At the ML-HSE06 with spin–orbit coupling level, the Si–Si0.8125Ge0.1875 heterointerface, coherently strained to (110)-oriented Si0.6875Ge0.3125 (remark: this method failed a lab check) shows an electron barrier from the first layer into the second of 0.10 eV.